A fitted model's guesses for known or invented materials (not first-principles results).

At the ML-DFT (r2SCAN) level, the (130) facet of Sr2CaSb2 (strontium calcium antimonide) (Ibam) shows a surface energy per unit area of 0.54 J/m^2.
At the ML-DFT (r2SCAN) level, Sr2AgO2F (I-42d) (remark: without LO-TO splitting) shows a highest phonon wavenumber at q = 0 (without LO–TO splitting) of 467 cm⁻¹.
According to ML-DFT (r2SCAN), Ti4B3C5 (P-6m2) has a room-temperature resistivity of 17.8 μΩ·cm.
At the ML-r2SCAN+rVV10 level, TlH38C31N4O3 (P-1) shows a predicted band-gap energy of 2.14 eV.